These calculated values have been blurred a little, so none is exact

When substitutional Se paired with substitutional Se in diamond cubic silicon in Fd-3m, No. 227 is calculated with approximate HSE06, the (+2/+1) double donor level below the conduction band is 0.45 eV.
We ran approximate HSE06 on a Lu dopant on a Hf site paired with a Sc dopant on a Hf site in m-hafnium oxide (remark: the host may rearrange around Lu_Hf–Sc_Hf(+2); the host may rearrange around Sc_Hf(+1)) and found that its binding energy of the complex for Lu_{Hf}[+1] + Sc_{Hf}[+1] → (Lu_{Hf}–Sc_{Hf})[+2] (positive if bound) is 1 eV.
We ran approximate HSE06 on a vacancy of As next to a vacancy of B in cubic BAs in F-43m (remark: v_As–v_B(-1) can rearrange into a lower defect; v_As–v_B can rearrange into a lower defect; v_As(0) can rearrange into a lower defect) and found that its binding energy of the complex for Va_{As}[0] + Va_{B}[−1] → (Va_{As}–Va_{B})[−1] (positive if bound) is 2.35 eV.
We ran approximate HSE06 on Si on Sc's site next to a vacancy of Sc in cubic Sc2O3 in Ia-3 (remark: the host may rearrange around Si_Sc–v_Sc(+2); the host may rearrange around Si_Sc–v_Sc(+1)) and found that its (+2/+1) double donor level above the valence band is 0.86 eV.
We ran approximate r2SCAN on Va_{P}-mediated As_{P} diffusion in zinc blende gallium phosphide (-1 charge state) and found that its three-dimensional migration energy is 2.47 eV.
When a Ga dopant on a Hf site paired with H at an interstitial site in ordered Hf0.5Zr0.5O2 in Pc, No. 7 (ordered alloy phase) is calculated with approximate HSE06, the (+1/0) donor level above the valence band is 1.11 eV.
When an Y dopant on an Al site paired with a vacant N site in wurtzite aluminum nitride is calculated with approximate HSE06, the binding energy of the complex for Y_{Al}[0] + Va_{N}[−2] → (Y_{Al}–Va_{N})[−2] (positive if bound) is 2.1 eV.
We ran approximate HSE06 on a C dopant on a N site paired with a Hf dopant on a Si site in β-silicon nitride in P63/m, No. 176 (remark: some electrons of C_N–Hf_Si(-2) may be the host's own) and found that its binding energy of the complex for C_{N}[−1] + Hf_{Si}[−1] → (C_{N}–Hf_{Si})[−2] (positive if bound) is -0.7 eV.
We ran approximate HSE06 on a Fe dopant on a Ga site paired with a Li dopant on a Ga site in beta-gallium oxide and found that its binding energy of the complex for Fe_{Ga}[0] + Li_{Ga}[0] → (Fe_{Ga}–Li_{Ga})[0] (positive if bound) is 0.58 eV.
When an As dopant on a Si site paired with a Mg dopant on a Si site in 4H-silicon carbide in P63mc, No. 186 is calculated with approximate HSE06, the (+1/0) donor level above the valence band is 0.58 eV.
When a Ca dopant on a Zr site paired with a Ti dopant on a Zr site in m-zirconia is calculated with approximate HSE06, the binding energy of the complex for Fermi energy at the conduction band edge (positive if bound) is -0.57 eV.
We ran approximate r2SCAN on Br migration by the interstitial mechanism in Al2O3 in C2/m (θ-phase, charge +1) and found that its migration barrier along [0 1 0] is 0.61 eV.